At the ML-r2SCAN+rVV10 level, the V-terminated A15-type V3Si(001)/Ag(111) interface (remark: this method failed a lab check) shows an interfacial cleavage energy of 2.57 J/m^2.

At the ML-r2SCAN+rVV10 level, Pd(111) on Al-ended Ti2AlN(0001) (211 MAX structure) (remark: this method failed a lab check) shows an interfacial cleavage energy of 4.72 J/m^2.

According to ML-r2SCAN+rVV10, Rh(001) on BeAl2O4(101) (olivine structure) (remark: this method failed a lab check) has an interfacial cleavage energy of 1.67 J/m^2.

According to ML-r2SCAN+rVV10, the anti-rutile-type Ti2N(110)/Al(001) interface (remark: this method failed a lab check) has an interfacial cleavage energy of 3.04 J/m^2.

At the ML-r2SCAN+rVV10 level, the pseudobrookite-type Ta3N5(110)/Ir(001) interface (remark: this method failed a lab check) shows an interfacial cleavage energy of 2.51 J/m^2.

According to ML-r2SCAN+rVV10, the S-terminated 211 MAX-type Ti2SC(0001)/Mo(110) interface (remark: this method failed a lab check) has an interfacial cleavage energy of 3.22 J/m^2.

According to ML-r2SCAN+rVV10, Pd(111) on N-ended TaN(10−12) (tungsten carbide structure) (remark: this method failed a lab check) has an interfacial cleavage energy of 2.37 J/m^2.

At the ML-r2SCAN+rVV10 level, Ru(0001) on N-ended Ta2N(−12−11) (ε-Fe2N structure) (remark: this method failed a lab check) shows an interfacial cleavage energy of 4.18 J/m^2.

According to ML-r2SCAN+rVV10, the B-terminated CuAl2-type Ta2B(001)/Zn(0001) interface (remark: this method failed a lab check) has an interfacial cleavage energy of 2.46 J/m^2.

According to ML-r2SCAN+rVV10, the MnP-type IrSi(011)/Pd(111) interface (remark: this method failed a lab check) has an interfacial cleavage energy of 3.75 J/m^2.

At the ML-r2SCAN+rVV10 level, the Sr-terminated orthorhombic perovskite-type SrZrO3(010)/Be(0001) interface (remark: this method failed a lab check) shows an interfacial cleavage energy of 1.04 J/m^2.

According to ML-r2SCAN+rVV10, the C-terminated ζ-Fe2N-type W2C(110)/Ni(001) interface (remark: this method failed a lab check) has an interfacial cleavage energy of 3.90 J/m^2.

At the ML-r2SCAN+rVV10 level, the wurtzite-type AlN(10−10)/Cd(0001) interface (remark: this method failed a lab check) shows an interfacial cleavage energy of 1.19 J/m^2.

At the ML-r2SCAN+rVV10 level, the scheelite-type SrMoO4(001)/Ta(110) interface (remark: this method failed a lab check) shows an interfacial cleavage energy of 2.12 J/m^2.

At the ML-r2SCAN+rVV10 level, the TaN-terminated ε-Fe2N-type Ta2N(−12−11)/Pd(001) interface (remark: this method failed a lab check) shows an interfacial cleavage energy of 4.64 J/m^2.

At the ML-r2SCAN+rVV10 level, the rutile-type SnO2(100)/Ti(0001) interface (remark: this method failed a lab check) shows an interfacial cleavage energy of 5.25 J/m^2.